crystal & space group & method & RI at 589 nm \\
\hline
La$_2$SeS$_2$ & Immm & ML-r2SCAN shifted to the HSE06 gap + spin-orbit coupling & 2.50 \\